Neural-network predictions for real and hypothetical materials.

- SnInTl₆At₈ [I4/mmm, #139], temperature: 300: ML-r2SCAN meta-GGA mean lattice thermal conductivity with one isotope of each element at 300 K by the Boltzmann equation in r2SCAN 0.3 W/(m K)
- Y4C3 [I-43d]: ML-r2SCAN meta-GGA (remark: without LO-TO splitting) highest zone-center phonon frequency 511 cm⁻¹
- Fe₂Ga₄LiNa₂O₉ [Cm, #8]: ML-r2SCAN+U mean electron effective mass 0.4 electron masses
- PtZr on amorphous Al2O3: ML-r2SCAN meta-GGA (remark: a learned potential made the glass) unrelaxed work of separation 2.8 J/m²
- Fe₈V₂ZrSc₄ [I4₁/a, #88]: ML-r2SCAN meta-GGA predicted band gap 0.0 eV
- AlCrCoO₄ [Cmc2₁, #36], at 300 K: ML-r2SCAN+U isotopically pure lattice thermal conductivity 19 W/(m K)
- Cu₃MnP₂ [R-3m, #166]: ML-r2SCAN meta-GGA formation energy -0.1 eV per atom
- Hf₆C₅Cl [C2/m, #12]: ML-r2SCAN meta-GGA bulk modulus 198 GPa
- Mn6VO12 [R-3], (10-14) surface: ML-r2SCAN meta-GGA adsorption energy of CH3 by r2SCAN 0.0 eV
- (11-1) KF₆H surface [C2/m, #12], from the bulk band edges: ML-r2SCAN meta-GGA ionization potential 8.8 eV
- (112) Ir₃Fe surface [I4/mmm, #139]: ML-r2SCAN meta-GGA adsorption energy of H2O by r2SCAN -0.7 eV
- SrMn₂Bi₄O₁₄ [P-1, #2]: ML-r2SCAN+U hole mass 4 m_e
- Cu(111) on Ca-ended CaSnO3(010) (orthorhombic perovskite structure): ML-r2SCAN+rVV10 (remark: this method failed a lab check) work of separation 0.9 J/m²
- RhSnZrY [P4/mmm, #123]: ML-r2SCAN meta-GGA shear modulus 29 GPa
- Hf₇Ca₂O₁₆ [R-3, #148], Ca–Hf exchange defect, charge: 0: ML-r2SCAN meta-GGA energy to exchange two nearby atoms 1.6 eV
- ZnFr₂S₂ [Ibam, #72], phosphorus-on-sulfur substitution, in the growth that favours it most: ML-r2SCAN+rVV10 with HSE06 band edges (remark: further charges may be stable) formation energy with Fermi level in mid gap 1.0 eV
- (001) Mo₅Pr₅Na₂K₃O₂₅ surface [C2/m, #12]: ML-r2SCAN meta-GGA (remark: 4f levels left out) ionization potential 5.8 eV
- V₂Mg₂BaO₈ [I4₁/acd, #142]: ML-r2SCAN meta-GGA bulk modulus 100 GPa
- La₂Hf₂O₇(110) covered by RbYS₂(10-14): ML-r2SCAN+rVV10 with HSE06 band edges valence offset (film less substrate) 1.8 eV
- RuNiNa₄O₆ [C2, #5], at 300 K: ML-r2SCAN+U isotopically pure lattice thermal conductivity 6 W/(m K)
- (001) Y₄PTe₃ surface [I4/mmm, #139]: ML-r2SCAN+rVV10 surface energy 0.6 J/m²
- Nb₃Ga₃Sb₂Pt₃Rh [R3, #146], temperature: 300: ML-r2SCAN meta-GGA mean lattice thermal conductivity with one isotope of each element at 300 K by the Boltzmann equation in r2SCAN 10 W/(m K)
- Ni₃La₄Si [P-3c1, #165]: ML-r2SCAN meta-GGA shear modulus 14 GPa
- (010) GaAuS₂ surface [Ibam, #72]: ML-r2SCAN meta-GGA ionization potential 5.8 eV